Surrogate-model predictions

crystal; space group; system; theory; remark; result
WSe2; -; interstitial Ru with charge +2, bulk 2H; ML-HSE06; -; hopping barrier for long-range diffusion 1.37 eV
beta-Ga2O3; C2/m; nearest-neighbour pair of Sr at a site normally held by Ga and an interstitial Cl atom; ML-HSE06; -; complex binding energy with E_F at the host's own trapped hole's level 0.45 eV
quartz-type GeO2; -; substitutional W on the Ge site adjacent to S occupying one O site; ML-predicted HSE06; -; binding energy with pair and constituents neutral 0.47 eV
CuAu-type InGaAs2; -; B on In's site next to Te on As's site, an ordered alloy; ML-estimated HSE06; -; pair binding energy for a Fermi level at the conduction band's bottom 0.1 eV
diamond cubic Si; Fd-3m; interstitial Fe next to interstitial vanadium (V, which isn't a vacancy); ML-estimated DFT-HSE06; shallow levels aren't counted; (+1/0) thermodynamic transition level above the valence band edge 0.89 eV
LaAlO3; -; Mn_i in the +2 charge state, rhombohedral; surrogate r2SCAN; -; diffusion barrier 1.55 eV
bulk hexagonal BN; -; indium at a boron site paired with a Cu_i interstitial; ML-estimated HSE06; -; complex binding energy with E_F at mid-gap 0.74 eV
CaF2; Fm-3m; interstitial Si atom, q = +4, fluorite-type; ML-r2SCAN; -; migration barrier 2.33 eV
GaP; -; Cd interstitial, q = 0, zinc-blende; estimated r2SCAN; -; migration barrier 0.82 eV
wurtzite GaN; -; Mn on Ga's site next to Mn on Ga's site; ML-HSE06; -; binding energy (positive if they attract) (Mn_Ga(-1) + Mn_Ga(0) → Mn_Ga–Mn_Ga(-1)) 0.46 eV
α-quartz SiO2; -; As_Si-N_i pair; ML-HSE06; shallow levels aren't counted; +3/+2 level relative to the VBM 0 eV
SiC; F-43m; +3 state of Lu_i, 3C; ML-r2SCAN; -; long-range migration barrier 2.75 eV